Surrogate-model predictions for possibly hypothetical materials.

Formula, Space group, Method, Conduction-band spin splitting Δc [meV]
K2HgBr2Cl2, "I4/mmm, no. 139", ML-r2SCAN+SOC, 0.0